compound & space group & case & theory & remark & result \\
\hline
Zr$_{0.45}$Sr$_{0.33}$Al$_{0.17}$La$_{0.05}$O$_{1.059}$N$_{0.334}$ glass & - & - & ML-r²SCAN+rVV10 & a learned potential made the glass & density 4.76 g/cc \\
Fe2 O5 Rb4 & P2$_{1}$/c, monoclinic & - & ML-r²SCAN+U and HSE06 & - & high-frequency dielectric constant ε$_{∞}$ 3.09 \\
amorphous PrPO4 on GaN & - & - & ML-r²SCAN with hybrid band edges & a learned potential made the glass; this method failed a lab check; 4f levels left out & conduction band offset ΔE$_{c}$ (positive if lower in GaN) 3.30 eV \\
Sb & R-3m, rhombohedral & dilute solid solution of manganese & ML-r²SCAN+rVV10 & - & ΔH$_{sol}$ (elemental solute reference) 0.63 eV \\
Zn4P6N12Te & I-43m & (310) surface, from the bulk band edges & ML-HSE06 & - & IP 7.24 eV \\
As2 Ca1 Mg1 Sr1 & Cmc2$_{1}$, orthorhombic & - & ML-r²SCAN+rVV10 & - & incompressibility 47.1 GPa \\
CuAu4Si & P-1 & - & ML-r2SCAN & - & G-modulus 21.1 GPa \\
Ca3 Ge1 S1 Se3 & R3m, rhombohedral & - & ML-r²SCAN+rVV10 & - & G-modulus 33.1 GPa \\